A fitted model's guesses:

crystal  symmetry  system  functional  result
FeMnSc2  No. 225  -  ML-r2SCAN  spin polarization ratio at the Fermi energy (absolute value) 44.8 %
Ge4Mg3Si2Zn  No. 33  -  ML-r2SCAN  maximum plasma frequency 3.20 eV
Mg2NbO3(PO4)  Cm  at 300 K  ML-r2SCAN+U  phonon thermal diffusivity Dph 1.30 mm²/s
GaPdSr2  No. 38  -  ML-r2SCAN  hyperbolic bandwidth 0.000 eV